Estimates, from a fitted model

Table. ML-estimated average atomic volume [Å³ per atom].
cesium uranium indium sulfide Cs2UIn3S6 | 30
Ag2UH2O3F4 | 13.1
U5Tl3 | 26
U-Cd-Co compound U2CdCo2 | 18.0
NaUCr5ClO11 | 12.0
UAgB4 [Pbam] | 10.9
gadolinium thallium neptunium oxide GdTlNp2O8 | 15.2
protactinium lead oxide PaPbO3 | 16.1
Am2As3O10 | 13.6
Th5Cu2H4SBrN | 17.5
Cs2Pu2Se5 | 33
K2BaTh2Mo6O24 | 15.4